Estimates for ideal, clean interfaces

Task: estimate the ML-estimated r2SCAN+rVV10 result for a Pnma ZrGe(010)/P6/mmm TaB2(0001) stack.
Answer: work of interfacial separation 3.73 J/m^2